Crystal, Space group, Case, Method, Result
Lu1 Te6 Y3, P21, -, ML-r2SCAN, R (below Eg) 0.243
Ca6 Ga8 Pt7, P4/mmm, -, ML-r2SCAN, ρλ product along the least favorable axis 38.0 ×10⁻¹⁶ Ω m²
Eu4 Ge9 Sb3, Pm-3m, -, ML-r2SCAN, reflectance at 550 nm 60.8 %
MnGe2Te3Se, P1, -, ML-r2SCAN+rVV10, vibrational free energy at 298 K -52 meV atom⁻¹
Br6 Na1 Sb1, C2/m, -, ML-r2SCAN+rVV10 shifted to the HSE06 gap, direct absorption coefficient at 589 nm 3.8 per μm
Al2 Cu5 Ge2 Li1 O10, P-1, T = 300 K, ML-r2SCAN, ω at 50% κph accumulation 64.9 cm⁻¹
Y2Pd3GaAl4, P-4m2, -, ML-r2SCAN, imaginary dielectric function ε2(633 nm) 11.5
Cu7 Mn3 Pd6 Sn1 Zn3, C2, -, ML-r2SCAN, hyperbolic bandwidth 0.000 eV
SrAcAlS4, P21/m, -, ML-r2SCAN+rVV10, me* (DOS) 0.59 mₑ
F6 Pu1 Sn2, P-1, -, ML-r2SCAN shifted to the HSE06 gap, Abbe number Vd 10.9
"face-centered cubic Al(110) on top of orthorhombic BaAg2(011), fit 2", -, -, ML-r2SCAN+rVV10, minimum distance across the interface d_min 2.57 angstrom
SrGaO2Cl, C2/m, -, ML-r2SCAN, me* (DOS) 0.41 mₑ
marrite (AgPbAsS3), -, -, ML-r2SCAN+rVV10, vibrational free energy at 600 K -195 meV atom⁻¹
Bi1 In2 La1 O6, Imm2, T = 300 K, ML-r2SCAN, phonon thermal conductivity for a grain size of 100 nm 1.81 W/m-K
K5Li5Be5Se4S6, P3m1, -, ML-r2SCAN+rVV10, net magnetization 0.000 μB/atom
Au1 Ba2 Ga3, Fmmm, -, ML-r2SCAN, ε2 at 0.75 eV excluding the intraband (Drude) term 33.8